## CsNa2Mg4TlBi4 (P4mm)
ML-DFT (r2SCAN) results
E_form: -0.46 eV/atom

## Pb3Bi2Pt6 (Fddd)
ML-r2SCAN+rVV10 results
E_form: -0.20 eV/atom

## Zn4NiSe5 (Pmn21)
ML-DFT (r2SCAN) results
E_form: -0.70 eV/atom

## K3TbV2Sn6O12 (P-1)
ML-DFT (r2SCAN) results
E_form: -1.98 eV/atom

## ScZr2Pd2Cu2As4 (Pm)
ML-DFT (r2SCAN) results
E_form: -0.85 eV/atom

## SrNbWO6 (P212121)
ML-DFT (r2SCAN) results
E_form: -2.82 eV/atom

## La16ScHg3Pd12 (P-1)
ML-DFT (r2SCAN) results
E_form: -0.70 eV/atom

## ZrFePdAl (F-43m)
ML-DFT (r2SCAN) results
E_form: -0.53 eV/atom